# Neural-network predictions for possibly hypothetical materials

## Pd2Si on SiGe(001)
ML-DFT (r2SCAN) results
interface energy: 0.96 J/m²

## AuAl₂/InP(001) Schottky contact
ML-DFT (r2SCAN) results
interface energy: 0.75 J/m²

## ZrH/diamond(110) Schottky contact
ML-DFT (r2SCAN) results
interface energy: 2.82 J/m²

## WB/ZnO(101̄0) Schottky contact
ML-DFT (r2SCAN) results
interface energy: 2.06 J/m²

## V2C on InAlP2(001)
ML-DFT (r2SCAN) results
interface energy: 1.00 J/m²

## VNi₂Ga/diamond(110) Schottky contact
ML-DFT (r2SCAN) results
interface energy: 3.55 J/m²

## NbB₂/SiGe(110) Schottky contact
ML-DFT (r2SCAN) results
interface energy: 1.24 J/m²

## La2Sb on 3C-SiC(110)
ML-DFT (r2SCAN) results
interface energy: 1.61 J/m²

## CaSi on CdZnTe2(001)
ML-DFT (r2SCAN) results
interface energy: -0.94 J/m²

## AuPb2 on Ge(110)
ML-DFT (r2SCAN) results
interface energy: 0.64 J/m²

## C₄₉-TiSi₂/H-terminated diamond(110) Schottky contact
ML-DFT (r2SCAN) results
interface energy: 0.71 J/m²

## ScB₂/InP(110) Schottky contact
ML-DFT (r2SCAN) results
interface energy: 0.88 J/m²

## YB12 on SiGe(110)
ML-DFT (r2SCAN) results
interface energy: 1.44 J/m²

## Er₃Si₅/GaP(110) Schottky contact
ML-DFT (r2SCAN) results
interface energy: -0.09 J/m²

## FeZn₁₃/GaN(0001) Schottky contact
ML-DFT (r2SCAN) results
interface energy: 1.25 J/m²

## NiGa/InAlAs₂(110) Schottky contact
ML-DFT (r2SCAN) results
interface energy: 0.93 J/m²